Properties predicted by machine learning for possibly hypothetical materials.

YRh5 on an AlGaN2(0001) substrate was studied in ML-r2SCAN with HSE06 band edges (remark: this method failed a lab check), where its electron barrier equals 1.97 eV. Ti3Pt5 on a Ga2AsP(001) substrate was studied in ML-r2SCAN with HSE06 band edges (remark: this method failed a lab check), where its electron barrier equals 0.97 eV.